Estimates, from a fitted model

Columns: ML-estimated highest optical phonon frequency [cm^-1]; ML-estimated enthalpy of formation [eV per atom]
YbCu3.38Al8.62 = 366 -0.27
NiO5SrY2 = 766 -3.1
O25Si5V6 = 1110 -2.6
Cr2S0.27O2.73 = 673 -2.2
Y2Ca0.04Be1.96GeO7 = 919 -3.2
Na2PtSi2 = 525 -0.40
I9ReSr = 220 -0.51
H8MoO4N2 = 2987 -0.9
S4SnTe = 381 -0.25
BiCsF6Rb2 = 444 -2.7
Ca2ClLiO6 = 970 -1.9
AlCa2F8Rb = 611 -4.0
LiScI3.6F0.4 = 366 -1.6
Dy2O9Te2 = 815 -2.3
Mg2TaVO7 = 993 -2.9
CH4NNiSe = 3016 -0.17
AgInTe = 148 -0.23
LiBr0.52Cl0.48 = 220 -2.0
B15CaCs7Gd2O30 (space group R32) = 1487 -2.8
NaSe2Y = 201 -1.9
Ca1.2Ba2.8P6O19 = 1211 -3.0
Nb2MnP6O21 = 1272 -2.5
Br12PtRb4Sn = 241 -1.3
Co4Fe3GdO12 (space group R32) = 671 -1.8